Estimated by a model fitted to DFT

| Formula | Theory | Remark | Work of separation [J/m²] |
|---|---|---|---|
| Pm-3m LaZn(110) on P21/m ZrS3(001) | ML-estimated r²SCAN+rVV10 | this method failed a lab check: work of separation | 2.1 |
| Ta(110)/MoN(0001) (δ-MoN structure) stack | ML-estimated r²SCAN+rVV10 | this method has passed no lab check, and failed one on pairs that react | 5.5 |